Estimates for ideal, clean interfaces

- tetragonal SnO2(100)/rhombohedral IrF3(10-14) stack: ML-estimated r2SCAN+rVV10 work of separation 2.23 J/m²